{"compound": "GaCo4Mn7(221)", "space_group": "C2/m", "method": "ML-r²SCAN", "surface energy [J/m²]": 2.01}